Compound & Symmetry & Functional & Reflectance (633 nm) [%] \\
\hline
InGa2Si & P4/mmm & ML-DFT-r2SCAN & 87.5 \\